Output of a DFT surrogate for possibly hypothetical materials (not first-principles results):

Compound & Symmetry & System & Functional & Remark & Result \\
\hline
trigonal MnNb2 & P-3m1 & - & ML-DFT-r2SCAN & - & room-temperature resistivity 32.4 μΩ·cm \\
monoclinic Zn3Te2Se & Cc & Be_Zn & ML-r2SCAN+rVV10 with HSE06 band edges & further charges may be stable & (1+/0) CTL above the VBM 0.01 eV \\